At the ML-DFT-r2SCAN level, the (211) surface of La₂Pd₆H (lanthanum palladium hydride) [Fm3̄m, No. 225] shows a workfunction of 3.5 eV. At the ML-DFT-PBEsol level, the intermetallic Pd₆Pt₅In(131) surface [Cmmm, No. 65] shows a workfunction of 5.3 eV. According to ML-r2SCAN with HSE06's shift, amorphous Se₅₉Si₂₅S₁₆ (remark: a learned potential made the glass; this method failed a lab check) has a predicted Tauc-plot optical bandgap of 2.4 eV. According to ML-r2SCAN+rVV10, Pd(111) on Ti-terminated Ti₃AlC₂(0001) (312 MAX type) (remark: this method failed a lab check) has an interface separation energy of 5.6 J/m². According to ML-r2SCAN+rVV10, Ca₂ZnAsP [Cmc2₁, No. 36] (remark: without LO-TO splitting) has a highest optical phonon frequency at Γ of 303 1/cm. At the ML-r2SCAN+rVV10 with HSE06 band edges level, P-3m1 Li2CeP2(0001) on Pmn21 Cu2CdSiS4(010) shows a valence band discontinuity ΔE_v (positive if higher in Li₂CeP₂) of 0.7 eV. At the ML-r2SCAN+rVV10 level, the gallium–aluminum anti-site defect pair in Al₃GaSb₄ (aluminum gallium antimonide) [P4̄3m, No. 215] (charge: 0) shows an energy cost of swapping two nearby atoms of -0.1 eV. At the ML-DFT-r2SCAN level, a neutral Sr vacancy in SrLaYScO5Cl [P4/nmm] (Sr-rich) shows a formation energy of 8.4 eV. According to ML-r2SCAN+rVV10, LiCd₂InSe₄ (lithium cadmium indium selenide) [Cm, No. 8] has a G of 14 GPa. At the ML-r2SCAN+rVV10 level, amorphous P₂O₅-HfO₂-WO₃ (molar ratio 37:49.3:13.7) (remark: a learned potential made the glass) shows a Young's modulus of elasticity of 63 GPa. According to ML-DFT-r2SCAN, LaInO₃ (lanthanum indium oxide) [P2₁/m, No. 11] (remark: without LO-TO splitting) has a highest optical phonon frequency at Γ of 621 1/cm. According to ML-r2SCAN+rVV10, Sn at infinite dilution in C [P6₃/mmc, No. 194] has a dissolution energy from the elemental solute of 7.3 eV. According to ML-DFT-r2SCAN, a NbGa₃/Si(111) Schottky contact, with interfacial As has an energy per unit interface area of 1.0 J/m². At the ML-r2SCAN+rVV10 level, the Ba₂GeTe₂S₂(102̄) surface [P2₁/m, No. 11] (from the bulk band edges) shows an IP of 4.2 eV. According to ML-r2SCAN with HSE06 band edges, a Ti₃Ga/InGaP₂(110) Schottky contact (remark: this method failed a lab check) has an n-type Schottky barrier height of 0.7 eV. At the ML-HSE06+SOC level, the AlAs–InₓGa₁₋ₓAs (x = 0.125) heterointerface, coherently strained to (110)-oriented Si (remark: this method failed a lab check) shows a conduction band discontinuity ΔE_c (positive if higher in In₀.₁₂₅Ga₀.₈₇₅As) of 0.2 eV.